compound & space group & system & theory & E_surf [J m⁻²] \\
\hline
FeGa & No. 123 & (1 0 1) surface & ML-DFT (r2SCAN) & 1.22 \\